# Output of a DFT surrogate for known or invented materials

1. CaAl4O7 (Pmn21): ML-r2SCAN bulk modulus (K) 28 GPa
2. Mg3Nb2Ag (P4/mmm, #123): ML-r2SCAN bulk modulus (K) 76 GPa
3. TiCr2AlP2 (P63/mmc, #194): ML-r2SCAN bulk modulus (K) 116 GPa
4. Ba2Sr6Mg (Immm, #71): ML-r2SCAN bulk modulus (K) 11 GPa
5. Ni4CuZn5 (P4/mmm, #123): ML-r2SCAN bulk modulus (K) 161 GPa
6. BRh5S8 (F-43m): ML-r2SCAN bulk modulus (K) 134 GPa
7. Cr2AuF8 (P-1, #2): ML-r2SCAN+rVV10 bulk modulus (K) 42 GPa
8. Th4As3Se (Pmmm, #47): ML-r2SCAN+rVV10 bulk modulus (K) 102 GPa